Rough figures, taken from calculations and perturbed at random

Calculations on substitutional arsenic on the nitrogen sublattice in wurtzite AlN with approximate HSE06 (remark: As_N can rearrange into a lower defect; at or just beyond a band edge in HSE06) yield a location of ε(0/-1) above the valence band edge of 5.37 eV. Calculations on the +5 state of P_int in zircon, ZrSiO4 with approximate r2SCAN (remark: r2SCAN's barrier changed by -0.30 eV from the smaller supercell to the larger, so it may not be converged in the cell's size; In r2SCAN a form with the displaced host atom further from the guest, or the host further rearranged, lies up to 0.6 eV below the lowest compact form) yield a kinetic barrier to long-range diffusion (along [0 0 1]) of 1.33 eV. With approximate HSE06, we obtain for F at a site normally held by C next to an empty Si lattice site in 4H-SiC (P63mc) (remark: v_Si can rearrange into a lower defect) a binding energy (positive if they attract) (F_C(+1) + v_Si(-1) → F_C–v_Si(0)) of 3.99 eV. With approximate r2SCAN, we obtain for the interstitial N atom with charge +1 in cuprite Cu2O (unpaired electrons: 2) an energy barrier for diffusion (excluding formation) (in all three dimensions) of 1.03 eV. With approximate HSE06, we obtain for the 1NN complex of C substituting for Si with the Si vacancy in silicon a charge-conserving binding energy for C_Si(0) + v_Si(-1) → C_Si–v_Si(-1) of 0.34 eV. With approximate HSE06, we obtain for a complex of a N_O substitution and substitutional nitrogen on the oxygen sublattice in HfZrO4 (Pc) (an ordered alloy) a binding energy (positive if they attract) (N_O(0) + N_O(+1) → N_O–N_O(+1)) of 2.27 eV. Calculations on Zr on Si's site next to interstitial O in alpha-quartz SiO2 (P3221) with approximate HSE06 yield a +1/0 thermodynamic level (from VBM) of 1.33 eV. With approximate HSE06, we obtain for B on the Si site paired with B replacing a Si atom in beta-Si3N4 (P63/m) an equilibrium binding energy at the conduction band's bottom of -0.8 eV. Calculations on Al on Ti's site in tetragonal SrTiO3 with approximate HSE06 (remark: sensitive to the host's soft mode; the perfect host can distort, which the reference lacks) yield a transition level above valence band (+1/-1) of 0.17 eV. Calculations on the first-neighbour pair formed by substitutional Al on the La site and one F atom in place of a host O atom in A-La2O3 with approximate HSE06 (remark: a level of Al_La–F_O(-1) may be missing; a level of F_O(0) may be missing) yield a binding energy (attraction positive) for Al_La(-1) + F_O(0) → Al_La–F_O(-1) of 0.77 eV. With approximate HSE06, we obtain for nitrogen on the oxygen site beside carbon in place of one aluminum atom in α-Al2O3 (R-3c) (remark: C_Al–N_O(-4) has rearranged away from the named sites; C_Al–N_O(-4) may not be converged; the host may rearrange around C_Al–N_O(-4)) a charge transition level (-3/-4) below the conduction band minimum of 1.38 eV. Calculations on substitutional hafnium on the indium sublattice next to zirconium replacing an indium atom in c-In2O3 with approximate HSE06 yield a binding energy, neutral complex from neutral partners of -0.68 eV.